compound; method; remark; ΔVT [V]
a-SiO₂/(Ag,Lu)Ox/a-HfO₂ (Ag:Lu = 75:25 in the interlayer); ML-r2SCAN; "a learned potential made the glass; this method failed a lab check; the HfO2 is largely crystalline"; -0.87
amorphous SiO2/HfO2 with an oxide layer of 75% Ga and 25% Mo; ML-r2SCAN; "a learned potential made the glass; this method failed a lab check; the HfO2 is largely crystalline"; 0.09
a-SiO₂/(Bi,Yb)Ox/a-HfO₂ (Bi:Yb = 50:50 in the interlayer); ML-r2SCAN; "a learned potential made the glass; this method failed a lab check; the HfO2 is largely crystalline"; -0.54
amorphous SiO2/HfO2 with an oxide layer of 75% Sr and 25% Te; ML-r2SCAN; "a learned potential made the glass; this method failed a lab check; the HfO2 is largely crystalline"; -1.02